Estimated by a model fitted to DFT

{"compound": "tetragonal AgGaSe₂ (101) on top of cubic InP (110)", "method": "ML-predicted r2SCAN+rVV10", "interfacial work of separation [J/m²]": 0.65}
{"compound": "hexagonal Tm (10-11) on top of tetragonal In (101)", "method": "ML-predicted r2SCAN+rVV10", "interfacial work of separation [J/m²]": 2.32}
{"compound": "cubic HfIr₃ (100) on top of cubic Pd₁₃Te₃ (100)", "method": "ML-predicted r2SCAN+rVV10", "interfacial work of separation [J/m²]": 4.41}
{"compound": "cubic HfRu (110) on top of orthorhombic SrCaGe (001)", "method": "ML-predicted r2SCAN+rVV10", "remark": "this method failed a lab check: work of separation", "interfacial work of separation [J/m²]": 1.81}
{"compound": "hexagonal Dy (0001) on top of orthorhombic WTe₂ (001)", "method": "ML-predicted r2SCAN+rVV10", "interfacial work of separation [J/m²]": 1.73}
{"compound": "I4/mcm TiSb2(112) on P42/mnm Ti2N(210)", "method": "ML-predicted r2SCAN+rVV10", "interfacial work of separation [J/m²]": 2.88}
{"compound": "Pm-3m PdCu3(110) on Pm-3m Sr3BiN(110)", "method": "ML-predicted r2SCAN+rVV10", "remark": "this method failed a lab check: work of separation", "interfacial work of separation [J/m²]": 2}
{"compound": "Ibam Ba2ZnAs2(010) on Fm-3m Li3Sb(110)", "method": "ML-predicted r2SCAN+rVV10", "interfacial work of separation [J/m²]": 0.6}